Rough figures, taken from calculations and perturbed at random

formula, space group, case, method, remark, result
wurtzite GaN, -, complex of Sc substituting for Ga and the V_N defect at nearest-neighbour separation, approximate HSE06, -, E(0/-1) − E_VBM 3.09 eV
β-Ga2O3, -, calcium atom occupying a gallium site next to the gallium vacancy, approximate HSE06, Ca_Ga–v_Ga(-3) may not be converged; Ca_Ga–v_Ga(-4) may not be converged; Ca_Ga–v_Ga can rearrange into a lower defect, thermodynamic charge transition level (-3/-4) from the valence band 2.58 eV
4H-SiC, P63mc, O_C substitution, approximate HSE06, -, "+1/0 level, VBM-referenced 2.27 eV"
HfSiO4, I41/amd, complex of the O monovacancy and B at a site normally held by Si at nearest-neighbour separation, approximate HSE06, B_Si–v_O(-4) has rearranged away from the named sites; some electrons of B_Si–v_O(-4) may be the host's own; B_Si–v_O(-4) may not be converged; B_Si–v_O(-5) has rearranged away from the named sites; some electrons of B_Si–v_O(-5) may be the host's own; B_Si–v_O(-5) may not be converged, -4/-5 ionization level above the VBM 7.1 eV
HfZrO4, Pc, "nearest-neighbour configuration of W occupying one Hf site and substitutional F on the O site, an ordered alloy", approximate HSE06, -, +3/+2 level relative to the VBM 2.78 eV
α-Al2O3, -, substitutional lanthanum on the aluminum sublattice beside fluorine replacing an oxygen atom, approximate HSE06, the host may rearrange around F_O–La_Al(+3), "+3/+2 level, VBM-referenced 0.15 eV"